Machine-learning estimates, not calculations

ML-predicted HSE06 run on 4H-SiC (P63mc), Ba on Si's site next to N on C's site finished: pair binding energy for Fermi energy at the valence band edge (positive if bound) = 0.62 eV
ML-predicted HSE06 run on GaN, K_{Ga}-In_{Ga} associate finished: pair binding energy for In_{Ga}⁰ + K_{Ga}⁺ → (In_{Ga}–K_{Ga})⁺ (positive if bound) = 0.05 eV
ML-estimated HSE06 run on cubic Y2O3, V_{O}-Zn_{Y} associate (remark: shallow levels aren't counted) finished: donor level (+/0) above Ev = 3.68 eV
ML-predicted HSE06 run on rhombohedral YOF (R-3m, #166), diffusion of interstitial titanium, net charge 0 finished: migration barrier = 1.59 eV
estimated HSE06 run on α-quartz SiO2, Li_{i}-P_{Si} associate (remark: shallow levels aren't counted) finished: transition level (2+/0) above Ev = 4.31 eV
estimated HSE06 run on ordered Hf0.5Zr0.5O2 (Pc, #7), V_{O}-Al_{Hf} associate, an ordered alloy finished: pair binding energy for Al_{Hf}⁻ + V_{O}²⁻ → (Al_{Hf}–V_{O})³⁻ (positive if bound) = -0.21 eV
estimated HSE06 run on ZnTe, Na_{Zn}-Na_{Zn} associate finished: pair binding energy for neutral defects (positive if bound) = -0.02 eV
ML-HSE06 run on cubic diamond (C), Cl_{i}-S_{C} associate (remark: shallow levels aren't counted) finished: acceptor level (0/-) above Ev = 4.29 eV
ML-estimated HSE06 run on 2H-MoS2 (P63/mmc, #194), O_{i}-C_{i} associate (remark: shallow levels aren't counted) finished: donor level (+/0) above Ev = 0.74 eV
ML-estimated HSE06 run on monoclinic ZrO2 (P21/c, #14), Si_{O}-Nb_{Zr} associate (remark: shallow levels aren't counted) finished: transition level (5+/3+) above Ev = 2.45 eV
ML-predicted HSE06 run on ZnO, Ti_{Zn}-Ga_{Zn} associate finished: pair binding energy for Ga_{Zn}⁺ + Ti_{Zn}²⁺ → (Ga_{Zn}–Ti_{Zn})³⁺ (positive if bound) = -0.91 eV
ML-estimated HSE06 run on θ-Al2O3 (C2/m, #12), Zr_{Al}-N_{O} associate finished: pair binding energy for N_{O}⁰ + Zr_{Al}⁺ → (N_{O}–Zr_{Al})⁺ (positive if bound) = -0.1 eV
ML-HSE06 run on ZnGaInO4 (P2/m, #10), Y_{Zn}-Sb_{In} associate, an ordered alloy finished: pair binding energy for Sb_{In}²⁺ + Y_{Zn}⁺ → (Sb_{In}–Y_{Zn})³⁺ (positive if bound) = -0.5 eV
surrogate HSE06 run on wurtzite AlN (P63mc), Nb on Al's site next to interstitial Be finished: pair binding energy for neutral defects (positive if bound) = 1.23 eV
ML-estimated HSE06 run on beta-Ga2O3 (C2/m, #12), Cu_{i}-F_{O} associate (remark: shallow levels aren't counted) finished: triple donor level (3+/2+) above Ev = 1.46 eV
surrogate HSE06 run on cubic Sc2O3 (Ia-3), Nb on Sc's site next to Sr on Sc's site finished: pair binding energy for Nb_{Sc}²⁺ + Sr_{Sc}⁻ → (Nb_{Sc}–Sr_{Sc})⁺ (positive if bound) = 0.67 eV